Approximate values: calculated results with some random noise added.

Modelling migration of the W_Ni–v_Ni pair in orthorhombic nickel monosilicide (Pnma, No. 62) with approximate DFT-r2SCAN, one finds that the migration barrier height along [0 1 0] is 1.7 eV.
The short answer is that the approximate DFT-HSE06 3D migration barrier for Sb_i diffusion in zinc-blende ZnSe (F-43m, No. 216, charge state +1) is 0.4 eV.
For N migration by the vacancy mechanism in Al2O3 (R-3c, corundum, on O's site, paired with a vacancy of O, charge +1), the approximate DFT-HSE06 3D migration barrier is about 2.8 eV.
Going by approximate DFT-r2SCAN, the 3D migration barrier for Au_i diffusion in bixbyite diindium trioxide (Ia-3, No. 206, charge state +1) should be about 1.2 eV.
For Au migration by the interstitial mechanism in AlN (P63mc, wurtzite, charge -1), we find the approximate DFT-HSE06 migration energy for two-dimensional diffusion in the (0 0 1) plane to be about 0.21 eV.
For reference, the approximate DFT-HSE06 migration barrier height along [0 0 1] for migration of the S_O–v_O pair in rutile tin(IV) oxide (P42/mnm, No. 136, charge state +2) is 2.08 eV.
For Ge_i diffusion in zircon-type hafnium(IV) silicate (I41/amd, No. 141, charge state 0) (remark: The lowest form's or the saddle's largest moves, in the smaller cell and then in HSE06, add up to over 0.8 Å, so HSE06's value is less sure), we find the approximate DFT-r2SCAN migration barrier height along [0 0 1] to be 0.7 eV.
